# Neural-network predictions for possibly hypothetical materials

formula & symmetry & method & E$_{vac}$ − E$_F$ [eV] \\
\hline
Mo$_2$Zn(102) slab & I4/mmm & ML-DFT-r2SCAN & 4.31 \\
Mg$_3$Rh$_2$Ag(201) slab & P4/mmm & ML-DFT-r2SCAN & 3.94 \\
Lu$_2$Ni$_5$C$_3$(100) slab & P4/mbm & ML-DFT-r2SCAN & 3.90 \\
Sc$_5$In$_4$S(310) slab & I4/m & ML-DFT-r2SCAN & 3.81 \\